Properties predicted by machine learning.

RhRuScZn in F4̄3m / ML-r2SCAN / dip reflectivity R_dip: 38.0 %
Dy₃LiSe₇Si in P6₃ / ML-r2SCAN / ΔE(VB1–VB2): 0.001 eV